Approximate values from a learned model for known or invented materials:

crystal	symmetry	system	functional	remark	result
Nb4AlMn3	P63/mmc	-	ML-r2SCAN	-	direction-averaged coefficient of linear thermal expansion (CLTE) at 300 K 8.3 10⁻⁶/K
CsCl-type NdZn(100) on a cubic GaP(100) substrate	-	-	ML-r2SCAN+rVV10 with HSE06 band edges	this method failed a lab check; 4f levels left out	n-type Schottky barrier 1.18 eV
Na(110) coating on Li2SiO3(100)	-	-	ML-r2SCAN+rVV10	this method failed a lab check	reversible work per unit area to separate the interface into two free surfaces 0.26 J m-2
In0.1875Al0.125Ga0.6875As0.75P0.25/AlAsP (P fraction 0.0625) (substrate: InP(001))	-	-	ML-HSE06 with spin–orbit coupling	this method failed a lab check	hole barrier from In0.1875Al0.125Ga0.6875As0.75P0.25 into AlAs0.9375P0.0625 0.40 eV
Au(111) coating on Co-terminated CoSi(111)	-	-	ML-r2SCAN+rVV10	this method failed a lab check	reversible work per unit area to separate the interface into two free surfaces 2.52 J m-2
Zr12Ru2Rh4N3	P4/nbm	(100) surface	ML-r2SCAN	-	WF 3.45 eV
RuAl(110) coating on Na2O(110)	-	-	ML-r2SCAN+rVV10 with HSE06 band edges	-	n-type Schottky barrier 0.48 eV
Rh3CoSb4	Pm	-	ML-r2SCAN	-	incompressibility 132 GPa